Surrogate-model predictions

## monoclinic hafnium oxide, ($\mathrm{P_{O}}$–$\mathrm{Va_{O}}$) defect complex
estimated HSE results
E$_{bind}$ (positive means attraction) for $\mathrm{P_{O}}^{-1}$ + $\mathrm{Va_{O}}^{+2}$ → ($\mathrm{P_{O}}$-$\mathrm{Va_{O}}$)$^{+1}$: 1.71 eV

## aluminum nitride (AlN), ($\mathrm{Fe_{Al}}$–$\mathrm{Ti_{Al}}$) defect complex
surrogate HSE results
E$_{bind}$ (positive means attraction) for Fermi level at the conduction band minimum: -0.17 eV